# ML estimates for possibly hypothetical materials (not simulated directly)

Formula  Symmetry  System  Method  Remark  Result
orthorhombic GaFeDy  #38  -  ML-r²SCAN  -  E$_{form}$ -0.38 eV/atom
orthorhombic NbBa$_{3}$As$_{3}$O  #62  (001) face, from the bulk band edges  ML-r2SCAN+rVV10  -  ionisation energy 3.37 eV
Si (110) contacted by MgEr, with interfacial Li  -  -  ML-r²SCAN  -  interfacial energy per unit area (γ$_{int}$) -0.54 J m⁻²
rhombohedral Cr$_{2}$MgF$_{12}$  #148  -  ML-r²SCAN  -  electronic contribution to the dielectric constant from r2SCAN 2.86
monoclinic AlSnAuSr  #12  -  ML-r²SCAN  -  shear modulus 31.0 GPa
triclinic Ta$_{2}$MgTeO$_{7}$  #2  -  ML-r²SCAN  -  bulk modulus 99 GPa
Mg6NiMn2Te12  P21  -  ML-HSE  -  electronic contribution to the dielectric constant 8.5
cubic Ca$_{2}$ZnF$_{6}$  #201  -  ML-r2SCAN+U and HSE06  -  static ε$_{r}$ 8.5
Zn(0001) on Ga2O3(0001) (corundum structure)  -  -  ML-r2SCAN+rVV10 with HSE06 band edges  -  electron Schottky barrier 1.34 eV
orthorhombic BiMnS$_{2}$Br  #38  at 300 K  ML-r2SCAN+rVV10  -  isotopically pure lattice thermal conductivity 1.51 W m⁻¹ K⁻¹
Pb(111) on SiO2(100) (rutile structure)  -  -  ML-r2SCAN+rVV10  this method failed a lab check  work of separation (WoS) 0.26 J m⁻²
Cu2MgSiS4  Pmn21  Ir on Mg's site  ML-r2SCAN with HSE06 band edges  further charges may be stable  (0/1-) thermodynamic transition level above the valence band edge 1.57 eV
Mn2NiZn3Ge4  P-4m2  -  ML-r²SCAN  -  estimated band-gap energy 0.00 eV
BaO (100) grown on AlN (11$\bar{2}$0)  -  -  ML-r2SCAN+rVV10 with HSE06 band edges  -  valence band offset of BaO with respect to AlN -1.06 eV
ScSi3N5  Pnma  -  ML-r²SCAN  -  E$_{form}$ -1.40 eV/atom
melt-quenched amorphous Zn$_{0.56}$Si$_{0.19}$Ta$_{0.15}$Sn$_{0.1}$O$_{x}$  -  -  ML-r²SCAN  a learned potential made the glass  ε$_{s}$ 12.3